Estimated by a model fitted to DFT

{"compound": "4H-SiC", "space_group": "P63mc", "system": "Be_i defect next to substitutional F on the C site", "method": "surrogate HSE06", "binding energy of the complex formed via F_C(-1) + Be_i(0) → F_C–Be_i(-1) [eV]": 2.37}